| formula | functional | remark | Young's modulus [GPa] |
|---|---|---|---|
| a-Hf0.74Ta0.26O1.297N0.556 | ML-r2SCAN+rVV10 | a learned potential made the glass | 156 |
| amorphous Al76Hf12P6La6 oxide | ML-r2SCAN+rVV10 | a learned potential made the glass | 137 |
| amorphous Sb23Ga3Se74 | ML-r2SCAN+rVV10 | a learned potential made the glass | 18.1 |
| amorphous Al30Te24Sn14Se32 | ML-r2SCAN+rVV10 | a learned potential made the glass | 31.3 |
| a-(ZnO)0.83(Al2O3)0.17 | ML-r2SCAN+rVV10 | a learned potential made the glass | 98 |
| a-Al67N33 (density 2.308 g/cm³) | ML-r2SCAN+rVV10 | a learned potential made the glass | 167 |
| a-(SrO)0.67(WO3)0.33 | ML-r2SCAN+rVV10 | a learned potential made the glass | 45.6 |
| a-Si0.59P0.29Ti0.12O1.696N0.299 | ML-r2SCAN+rVV10 | a learned potential made the glass | 80 |